F2 has an ML-estimated S-wave velocity of 1.51 km/s at room temperature.